- SnLiRbO2 [Pmmm]: ML-r2SCAN+rVV10 effective mass of a hole (m*h) 1.44 m_e
- largely disordered Ti3Ni on amorphous SiO2: ML-r2SCAN meta-GGA (remark: a learned potential made the glass; this method failed a lab check) metal gate effective work function 3.66 eV